Estimates for ideal, clean interfaces

Ca4As2O (101)/Li3Sb (111) junction by ML-estimated r²SCAN+rVV10 → work of separation 1 J/m²
HfRu (100)/Ta2Te3 (20-1) junction by ML-estimated r²SCAN+rVV10 → work of separation 2 J/m²
Pd7Se4 (010)/HfSi (210) junction by ML-estimated r²SCAN+rVV10 → work of separation 2.6 J/m²
Ag(001) on Sb2O3(100) (valentinite structure) by ML-estimated r²SCAN+rVV10 (remark: this method failed a lab check: a work of adhesion's change between two substrates) → work of separation 0.5 J/m²